A fitted model's guesses for real and hypothetical materials (not calculations)

Q: What does ML-r²SCAN give for tetragonal Ni4Pd4Ag in I4/mmm, tetragonal?
A: The ρ0λ product is 9.2 ×10⁻¹⁶ Ω m².

Q: What does ML-r2SCAN+rVV10 give for tetragonal cesium hexachlorobismuthate(III) in I4/m, tetragonal?
A: The energy separation between the two highest valence bands is 0.447 eV.

Task: estimate the ML-r2SCAN shifted to the HSE06 gap result for tetragonal Ag2CdSiS4 in I-42m, tetragonal.
Answer: estimated blueshift of the absorption onset from the bandgap 0.296 eV

Task: estimate the ML-r2SCAN+rVV10 result for tetragonal RaAu2S2 in I41/amd, tetragonal (300 K).
Answer: median phonon MFP for thermal transport 12.6 nm

Q: What does ML-r2SCAN shifted to the HSE06 gap give for orthorhombic BaMgO3 in Fmm2, orthorhombic?
A: The 589 nm birefringence is 0.105.

Task: estimate the ML-r²SCAN result for monoclinic Ni2Bi3Al3 in Pm, monoclinic.
Answer: worst-axis ρ0λ 41.9 ×10⁻¹⁶ Ω m²

Q: What does ML-r2SCAN+rVV10 give for Ca4AuSb3 in Cc?
A: The crystallographic density Dx is 5.17 g/cc.

Q: What does ML-r²SCAN give for monoclinic MgCr2Se7 in P21, monoclinic?
A: The energy separation between the two highest valence bands is 0.007 eV.